Rough figures, taken from calculations and perturbed at random

crystal & symmetry & case & theory & remark & result \\
\hline
LiTaO3 & R3c & S migration by the interstitial mechanism, rhombohedral, charge -2 & approximate r2SCAN & In r2SCAN a form with the displaced host atom further from the guest, or the host further rearranged, lies up to 0.3 eV below the lowest compact form; The lowest form's or the saddle's largest moves, in the smaller cell and then in HSE06, add up to over 0.8 Å, so HSE06's value is less sure & ΔEm ([1 -1 -1] direction) 0.25 eV \\
m-HfO2 & - & Nb replacing Hf next to a H interstitial defect & approximate HSE06 & - & (1+/0) charge transition level above the VBM 3.52 eV \\
ZnO & - & Ga replacing Zn next to N replacing O & approximate HSE06 & - & binding energy (Ga_Zn^• + N_O′ -> (Ga_Zn-N_O)^×, isolated defects minus complex) 0.85 eV \\
zinc-blende InP & F-43m & O on P's site next to a vacancy of In & approximate HSE06 & O_P–v_In can rearrange into a lower defect; v_In can rearrange into a lower defect & binding energy (O_P^• + V_In′′ -> (O_P-V_In)′, isolated defects minus complex) 1.87 eV \\
GaN & - & Ge replacing Ga next to Mn replacing Ga & approximate HSE06 & - & (1+/0) charge transition level below the CBM 2.05 eV \\
beta-SiC & - & Al replacing Si next to O replacing C & approximate HSE06 & - & binding energy (Al_Si′ + O_C^•• -> (Al_Si-O_C)^•, isolated defects minus complex) 1.86 eV \\
β-Ga2O3 & - & C replacing O next to Mg replacing Ga & approximate HSE06 & the host may rearrange around C_O–Mg_Ga(+1) & (2+/1+) charge transition level below the CBM 1.65 eV \\
Si & - & substitutional Se dopant next to a H interstitial defect & approximate HSE06 & - & (1+/0) charge transition level above the VBM 1.18 eV \\
cubic Y2O3 & Ia-3, #206 & F replacing O next to Hf replacing Y & approximate HSE06 & - & (2+/0) charge transition level above the VBM 4.43 eV \\
Ge & - & interstitial Si (Si_i) diffusion, q=0 & approximate r2SCAN & - & migration energy (Em) for three-dimensional transport 0.14 eV \\
YOF & R-3m & Au migration by the interstitial mechanism, rhombohedral, charge -1 & approximate r2SCAN & In r2SCAN a form with the displaced host atom further from the guest, or the host further rearranged, lies up to 0.4 eV below the lowest compact form & migration energy for two-dimensional diffusion in the (0 0 1) plane 0.46 eV \\
AlN & - & Ca replacing Al next to Zn replacing Al & approximate HSE06 & - & (1+/0) charge transition level above the VBM 0.93 eV \\
alpha-Al2O3 & R-3c & La on Al's site next to Si on Al's site & approximate HSE06 & - & binding energy (Fermi energy at mid-gap, isolated defects minus complex) 0.25 eV \\
diamond (C) & - & substitutional P dopant next to a substitutional S dopant & approximate HSE06 & - & (2+/1+) charge transition level above the VBM 2.73 eV \\
α-quartz SiO2 & P3_221, #154 & C replacing O next to C replacing Si & approximate HSE06 & - & binding energy (C_O^• + C_Si^× -> (C_O-C_Si)^•, isolated defects minus complex) 4.26 eV \\
m-ZrO2 & - & Ge replacing Zr next to the O vacancy & approximate HSE06 & - & binding energy (Ge_Zr′′ + V_O^•• -> (Ge_Zr-V_O)^×, isolated defects minus complex) 2.28 eV \\
beta-Si3N4 & P6_3/m, #176 & Si-on-N antisite next to a H interstitial defect & approximate HSE06 & - & binding energy (Si_N^• + H_i^• -> (Si_N-H_i)^••, isolated defects minus complex) -0.41 eV \\
SrTiO3 & I4/mcm & Co migration by the interstitial mechanism, tetragonal, charge +2, unpaired electrons: 1 & approximate r2SCAN & The search reached its limit of time before it had tried every likely hop, so a lower path is likelier than usual; If the spin changes on the way, to 3 unpaired electrons, the barrier in r2SCAN could be as low as 1.56 eV; If the spin changes on the way, to 3 unpaired electrons, the barrier in HSE06 could be as low as 1.48 eV & migration energy (Em) for three-dimensional transport 1.75 eV \\
anatase (TiO2) & - & Al replacing Ti next to Mg replacing Ti & approximate HSE06 & - & binding energy (Fermi energy at the conduction band edge, isolated defects minus complex) 0.12 eV \\
monoclinic ordered Hf0.5Zr0.5O2 & Pc, #7 & Ta replacing Hf next to the O vacancy, ordered alloy phase & approximate HSE06 & some electrons of Ta_Hf–v_O(-5) may be the host's own; Ta_Hf–v_O(-5) may not be converged; some electrons of Ta_Hf(-3) may be the host's own & binding energy (Ta_Hf′′′ + V_O′′ -> (Ta_Hf-V_O)′′′′′, isolated defects minus complex) 0.46 eV \\
WSe2 & P63/mmc & B migration by the interstitial mechanism, bulk 2H, charge -1 & approximate HSE06 & - & migration energy for two-dimensional diffusion in the (0 0 1) plane 2.02 eV \\
bixbyite In2O3 & - & interstitial K (K_i) diffusion, q=+1 & approximate r2SCAN & - & migration energy (Em) for three-dimensional transport 1.68 eV \\
hexagonal La2O3 & - & Zr replacing La next to the La vacancy & approximate HSE06 & - & (2-/3-) charge transition level above the VBM 5.26 eV \\
zircon-type HfSiO4 & - & B replacing Si next to Y replacing Hf & approximate HSE06 & - & binding energy (B_Si^× + Y_Hf′ -> (B_Si-Y_Hf)′, isolated defects minus complex) 0.08 eV \\